Estimated by a model fitted to DFT

Crystal; Space group; Case; Theory; Remark; Result
4H-SiC; -; Se_C-Co_i complex; surrogate HSE06; shallow levels aren't counted; thermodynamic charge transition level (+1/0) from the valence band 2.78 eV
hexagonal La2O3; P-3m1; complex of interstitial Fe and interstitial O; ML-estimated HSE06; shallow levels aren't counted; position of the +4/+3 level above the VBM 0.88 eV
zinc-blende ZnTe; -; substitutional Sn on the Zn sublattice paired with a missing Zn atom; ML-estimated HSE06; shallow levels aren't counted; +1/0 level relative to the VBM 0 eV
rock-salt MgO; -; C on Mg's site next to Ga on Mg's site; ML-estimated HSE06; shallow levels aren't counted; thermodynamic charge transition level (-2/-3) from the valence band 5.88 eV